Fr2GeI2Cl2 (I4/mmm)
functional: ML-hybrid DFT (HSE06)
predicted spin-orbit-corrected direct band-gap energy: 2.0 eV

Ni3NbO8 (nickel niobium oxide) (R-3m)
functional: ML-r2SCAN+rVV10
interband contribution to ε2 at 1.5 eV: 3.5